Estimates for ideal, clean interfaces

At the surrogate r2SCAN+rVV10 level, R-3c LaAlO3(10-14) on P-4m2 Si3Ge(112) [diamond structure (110)] shows a W<sub>sep</sub> of 2.1 J/m^2.
According to surrogate r2SCAN+rVV10, the cubic ZrRu(100)/cubic V<sub>3</sub>Sb(100) interface has a W<sub>sep</sub> of 4.5 J/m^2.
At the surrogate r2SCAN+rVV10 level, the cubic MgPd(110)/rhombohedral InSe(0001) interface (remark: this method failed a lab check: work of separation) shows a W<sub>sep</sub> of 0.7 J/m^2.
According to surrogate r2SCAN+rVV10, W(110) on Ta2O5(111) (B-type pentoxide structure) (remark: this method failed a lab check: a work of adhesion's change between two substrates) has a W<sub>sep</sub> of 1.9 J/m^2.
At the surrogate r2SCAN+rVV10 level, the cubic YZn(111)/orthorhombic Ni<sub>3</sub>B(010) interface shows a W<sub>sep</sub> of 4.3 J/m^2.
According to surrogate r2SCAN+rVV10, C2/m BaBiO3(111) on Fm-3m SnTe(110) has a W<sub>sep</sub> of 1.1 J/m^2.
According to surrogate r2SCAN+rVV10, Pmmn Cu3Al(021) on R-3m Pt2Te3(0001) has a W<sub>sep</sub> of 1 J/m^2.
At the surrogate r2SCAN+rVV10 level, the cubic YbHg(100)/rhombohedral SrSn<sub>2</sub>As<sub>2</sub>(0001) interface shows a W<sub>sep</sub> of 1.3 J/m^2.
According to surrogate r2SCAN+rVV10, the tetragonal CoGa<sub>3</sub>(111)/orthorhombic BaI<sub>2</sub>(001) interface (remark: this method failed a lab check: work of separation) has a W<sub>sep</sub> of 0.5 J/m^2.
According to surrogate r2SCAN+rVV10, the NaCl-type ThGe(100)/wurtzite-stannite Cu<sub>2</sub>ZnSiS<sub>4</sub>(010) interface (remark: this method failed a lab check: work of separation) has a W<sub>sep</sub> of 1 J/m^2.
At the surrogate r2SCAN+rVV10 level, the cubic AcH<sub>2</sub>(111)/orthorhombic Y<sub>4</sub>C<sub>5</sub>(100) interface shows a W<sub>sep</sub> of 1 J/m^2.
According to surrogate r2SCAN+rVV10, the orthorhombic Ru<sub>5</sub>Si<sub>3</sub>(010)/tetragonal Hf<sub>3</sub>Ge(110) interface has a W<sub>sep</sub> of 5.3 J/m^2.
At the surrogate r2SCAN+rVV10 level, Fd-3m HfW2(111) on P-3m1 Ge2As2Te5(0001) (remark: this method failed a lab check: work of separation) shows a W<sub>sep</sub> of 2.7 J/m^2.
According to surrogate r2SCAN+rVV10, the C15 MgCu<sub>2</sub>(100)/L12 NbRh<sub>3</sub>(100) interface has a W<sub>sep</sub> of 3.7 J/m^2.
According to surrogate r2SCAN+rVV10, the body-centered tetragonal In(101)/orthorhombic LaYO<sub>3</sub>(001) interface (remark: this method failed a lab check: work of separation) has a W<sub>sep</sub> of 0.9 J/m^2.
According to surrogate r2SCAN+rVV10, the hexagonal Re(0001)/hexagonal Mo<sub>2</sub>GaC(0001) interface has a W<sub>sep</sub> of 5.7 J/m^2.
At the surrogate r2SCAN+rVV10 level, the tetragonal Si<sub>3</sub>Ge(112) [diamond structure (110)]/monoclinic Cu<sub>2</sub>SiSe<sub>3</sub>(010) interface shows a W<sub>sep</sub> of 2 J/m^2.
At the surrogate r2SCAN+rVV10 level, the orthorhombic BaAg<sub>2</sub>(112)/tetragonal Mo<sub>3</sub>B<sub>2</sub>(110) interface shows a W<sub>sep</sub> of 2.7 J/m^2.
According to surrogate r2SCAN+rVV10, the hexagonal MoN(11-20)/cubic YPd<sub>3</sub>(111) interface has a W<sub>sep</sub> of 3.4 J/m^2.
According to surrogate r2SCAN+rVV10, the trigonal MgBe<sub>2</sub>N<sub>2</sub>(0001)/cubic BN(111)A interface has a W<sub>sep</sub> of 1.8 J/m^2.
At the surrogate r2SCAN+rVV10 level, the hexagonal Hf<sub>5</sub>Si<sub>3</sub>(10-10)/cubic YP(100) interface shows a W<sub>sep</sub> of 2.3 J/m^2.
According to surrogate r2SCAN+rVV10, the α-Al(100)/tetragonal MnO<sub>2</sub>(100) interface (remark: this method failed a lab check: work of separation) has a W<sub>sep</sub> of 3.7 J/m^2.
According to surrogate r2SCAN+rVV10, the tetragonal Sr<sub>2</sub>Nb<sub>5</sub>O<sub>9</sub>(001)/tetragonal TiAl(101) interface has a W<sub>sep</sub> of 1.8 J/m^2.
According to surrogate r2SCAN+rVV10, the tetragonal CoSn<sub>2</sub>(100)/hexagonal Ti<sub>2</sub>AlC(0001) interface has a W<sub>sep</sub> of 3.1 J/m^2.
According to surrogate r2SCAN+rVV10, C2/m Ni3Sn4(001) on Fm-3m Cu(100) has a W<sub>sep</sub> of 2.4 J/m^2.
According to surrogate r2SCAN+rVV10, the bcc Nb(111)/cubic HfC(100) interface has a W<sub>sep</sub> of 3.4 J/m^2.
According to surrogate r2SCAN+rVV10, the hexagonal Ti(0001)/tetragonal Zr<sub>3</sub>GeO<sub>8</sub>(101) interface (remark: this method failed a lab check: work of separation) has a W<sub>sep</sub> of 3.6 J/m^2.
According to surrogate r2SCAN+rVV10, P63mc ZnO(10-10) on I41/amd CaCrO4(110) has a W<sub>sep</sub> of 0.7 J/m^2.
According to surrogate r2SCAN+rVV10, P63/mcm Sc5Si3(0001) on Fm-3m Pd(110) has a W<sub>sep</sub> of 5.1 J/m^2.
According to surrogate r2SCAN+rVV10, the Rh(111)/GaN(10−10) interface (remark: this method failed its lab check) has a W<sub>sep</sub> of 2.5 J/m^2.
At the surrogate r2SCAN+rVV10 level, the tetragonal TiAlN<sub>2</sub>(001) [rock salt (100)]/tetragonal NbAs(103) interface shows a W<sub>sep</sub> of 2.1 J/m^2.
According to surrogate r2SCAN+rVV10, the α-Al(110)/tetragonal CoSn<sub>2</sub>(100) interface has a W<sub>sep</sub> of 1.8 J/m^2.